Estimates for ideal, clean interfaces

[ML-predicted r2SCAN+rVV10] hexagonal Nd(0001) with an orthorhombic Pd2B(010) overlayer: work of interfacial separation = 3.14 J/m2
[ML-predicted r2SCAN+rVV10] L12 ScRh3(100) with a tetragonal Mo3B2(100) overlayer: work of interfacial separation = 5.28 J/m2
[ML-predicted r2SCAN+rVV10] Pnma NiGe(001) on P6/mmm TaB2(10-11): work of interfacial separation = 2.19 J/m2
[ML-predicted r2SCAN+rVV10] Pa-3 PtP2(100) on Amm2 BaTiO3(100): work of interfacial separation = 1.26 J/m2